Estimated by a model fitted to DFT

Task: estimate the ML-estimated r2SCAN+rVV10 result for P63/mcm Hf5Al3N(10-10) on Cc Ga2Se3(010) (remark: this method failed a lab check: work of separation).
Answer: interface separation energy 1.7 J m-2

Q: What does ML-estimated r2SCAN+rVV10 give for P212121 BaGeO3(001) on Pnma SnSe(100)?
A: The interface separation energy is 0.5 J m-2.

Task: estimate the ML-estimated r2SCAN+rVV10 result for tetragonal BiOI(001) on a layered perovskite Ca3Ti2O7(100) substrate.
Answer: interface separation energy 0.4 J m-2

Task: estimate the ML-estimated r2SCAN+rVV10 result for cubic TbHg(111) on a tetragonal NbPd3(101) substrate.
Answer: interface separation energy 3.7 J m-2

Task: estimate the ML-estimated r2SCAN+rVV10 result for cubic Pd3Sn(100) on a hexagonal Be(0001) substrate.
Answer: interface separation energy 4.1 J m-2

Task: estimate the ML-estimated r2SCAN+rVV10 result for tetragonal Nb3Si2(100) on a cubic Ta3Al2C(100) substrate.
Answer: interface separation energy 5.4 J m-2

Task: estimate the ML-estimated r2SCAN+rVV10 result for Fm-3m LiBr(110) on Pnma LaYO3(001).
Answer: interface separation energy 0.8 J m-2

Task: estimate the ML-estimated r2SCAN+rVV10 result for P63/m Nb3Se4(10-10) on Pm-3m SmRh(110).
Answer: interface separation energy 2 J m-2